compound; space group; theory; remark; result
Ag₂F₃; Imm2, No. 44; ML-DFT-r2SCAN; -; elastic constant (C33) 61 GPa
Ge₉H₆O₃W; P2₁/m, No. 11; ML-r²SCAN+rVV10; -; estimated least direct gap 1.02 eV
a-Te-W-Ba-O (cation ratio Te:W:Ba = 63:26:11); -; ML-r²SCAN+rVV10; a learned potential made the glass; mean coordination of the cations 4.92
Dy₆V₁₅Cu₃Ni₆Ru; P4/mbm, No. 127; ML-DFT-r2SCAN; -; elastic constant (C13) 79 GPa
Hf₂BaPtAu₂Al₃; Amm2, No. 38; ML-DFT-r2SCAN; -; interband ε2 (5 eV) 7.69
Rb₃TaTe₄; I-43m, No. 217; ML-r²SCAN + SOC; -; valence spin splitting coefficient α 0.0984 eV Å
Ca₃P₄Zn₄; Immm, No. 71; ML-DFT-r2SCAN; -; permittivity at 633 nm (ε2) 3.4
SrSeO4; Cmcm; ML-r²SCAN shifted to the HSE06 gap; -; Abbe number 59.2
SrMgSi₃O₈; P-1, No. 2; ML-r²SCAN shifted to the HSE06 gap; -; birefringence at 589 nm 0.0143
Sc₈Ga₂Co₂Pd₉Ru; P4/mmm, No. 123; ML-DFT-r2SCAN; -; reflectance (650 nm) 51.3 %
Zr₃Ag₃Ga; Imm2, No. 44; ML-DFT-r2SCAN; -; Poisson ratio 0.343
ZrAu₂Al₂; C2/m, No. 12; ML-DFT-r2SCAN; -; plasmonic quality −ε1/ε2 at 633 nm 0.01
Sr₄LaFe₅O₁₃; Pm, No. 6; ML-r²SCAN+U; -; distance to the next conduction band of its spin 0.06 eV
NaLiNpF₆; P-31c, No. 163; ML-r²SCAN shifted to the HSE06 gap; -; direct absorption at 589 nm 0.0 per μm
SrThP₂; R-3m, No. 166; ML-r²SCAN+rVV10; -; hole density of states mass 1.51 m_e
Sr₇MgIr₁₆O₄₈; Cm, No. 8; ML-DFT-r2SCAN; -; magnetisation 0.004 T